ML-r2SCAN predicts that Sr4Hf21TaAlO50 [P-1] has a bulk modulus −V(∂P/∂V) of 159 GPa.

ML-r2SCAN gives Al2Zn6Cu6Ni3Ru [P-3m1] a bulk modulus −V(∂P/∂V) of 158 GPa.

ML-r2SCAN predicts that NaPtZn2 [Fm-3m] has a bulk modulus −V(∂P/∂V) of 81 GPa.

ML-r²SCAN+U gives Ti2GaFe2BiRu2O14 [P21] a bulk modulus −V(∂P/∂V) of 192 GPa.

ML-r²SCAN+U gives K2NaMnF6 [C2/m] a bulk modulus −V(∂P/∂V) of 45 GPa.

ML-r2SCAN gives SiO2F [Cc] a bulk modulus −V(∂P/∂V) of 16 GPa.

ML-r2SCAN predicts that CrSi3(PO4)6 [R3] has a bulk modulus −V(∂P/∂V) of 68 GPa.

ML-r2SCAN gives CAg4O [Pmmm] a bulk modulus −V(∂P/∂V) of 92 GPa.

ML-r2SCAN gives K4GaPd2 [I-42d] a bulk modulus −V(∂P/∂V) of 12 GPa.

ML-r2SCAN predicts that Ti6CoAl2 [P-62m] has a bulk modulus −V(∂P/∂V) of 122 GPa.

ML-r2SCAN predicts that Sr2B2O5 [P21/c] has a bulk modulus −V(∂P/∂V) of 70 GPa.

ML-r2SCAN predicts that La2MgRh4Bi3 [P-4m2] has a bulk modulus −V(∂P/∂V) of 100 GPa.